These calculated values have been blurred a little, so none is exact.

The entry for P-31m Ta2N(10-10) on P4/ncc Sr3SiO5(110) (remark: this method failed a lab check: a barrier's change between two metals on one substrate) records the approximate r²SCAN+rVV10 with HSE06 band edges electron barrier as about 2.10 eV.
In the approximate r²SCAN with HSE06 band edges description of the InGaAs₂(110)/Tl interface (remark: this method failed a lab check: a barrier's change between two contacts on one III–V crystal; this method failed a lab check: a barrier's change between two nitrides or other such compounds on Si or Ge), the electron barrier is 0.23 eV.
The table lists the approximate r²SCAN with HSE06 band edges electron barrier for the AlP(110)/CoSi interface (remark: this method failed a lab check: a barrier's change between two contacts on one III–V crystal; this method failed a lab check: a barrier's change between two nitrides or other such compounds on Si or Ge) as 1.22 eV.
Method: approximate r²SCAN+rVV10 with HSE06 band edges; property: electron barrier; structure: cubic InP(110) with a fcc Au(110) overlayer (remark: this method failed a lab check: a barrier's change between two metals on one substrate); value: about -0.1 eV.
The value we adopt for the approximate r²SCAN+rVV10 with HSE06 band edges electron barrier of cubic SrO(100) with a cubic ScPt(110) overlayer (remark: this method failed a lab check: a barrier's change between two metals on one substrate) is about 1.0 eV.
If you need the electron barrier for the InAs(110)/YSn₃ interface (remark: this method failed its lab check), approximate r²SCAN with HSE06 band edges gives about -0.60 eV.
The approximate r²SCAN with HSE06 band edges prediction for the electron barrier of TiNi on diamond(111) (remark: this method failed its lab check) is about 4.34 eV.
Estimated electron barrier for Pm-3m TbZn(110) on P63/mmc GaS(0001) (remark: this method failed a lab check: a barrier's change between two metals on one substrate; 4f levels left out) (approximate r²SCAN+rVV10 with HSE06 band edges): 0.79 eV.
The table lists the approximate r²SCAN with HSE06 band edges electron barrier for the Ge(100)/ErH₂ interface (remark: this method failed its lab check; 4f levels left out) as 0.50 eV.
For the Si(110)/SrGe interface, the electron barrier expected from approximate r²SCAN with HSE06 band edges is 0.52 eV.
Property: electron barrier; system: the GaN(0001̄)/MoNi₄ interface (remark: this method failed its lab check); approximate r²SCAN with HSE06 band edges value: about 1.10 eV.
According to approximate r²SCAN+rVV10 with HSE06 band edges, the electron barrier for rhombohedral MgCN₂(011̄2) with a tetragonal CoSn₂(101) overlayer (remark: this method failed a lab check: a barrier's change between two metals on one substrate) equals about 2.59 eV.
The short answer is that the approximate r²SCAN+rVV10 with HSE06 band edges electron barrier for orthorhombic YF₃(010) with a tetragonal NbP(001) overlayer (remark: this method failed a lab check: a barrier's change between two metals on one substrate) is 2.8 eV.
The approximate r²SCAN with hybrid band edges value of the electron barrier for an a-Hf₀.₆Ta₀.₄O₁.₆N₀.₄/4H-SiC gate stack (remark: a learned potential made the glass; this method failed a lab check: barrier for electrons) is -0.2 eV.
